| Compound | Theory | Remark | Predicted Tauc gap [eV] |
|---|---|---|---|
| a-(Y2O3)0.504(SiO2)0.406(GeO2)0.09 | ML-r2SCAN with HSE06's shift | a learned potential made the glass; this method failed a lab check | 5.70 |
| amorphous Si58Zn23B11C8 oxide | ML-r2SCAN with HSE06's shift | a learned potential made the glass; this method failed a lab check | 5.21 |
| a-Sn54Sb18Te28 | ML-r2SCAN with HSE06's shift | a learned potential made the glass; this method failed a lab check | 0.27 |
| amorphous Nb73Ga20Ti7 oxide | ML-r2SCAN with HSE06's shift | a learned potential made the glass; this method failed a lab check | 4.23 |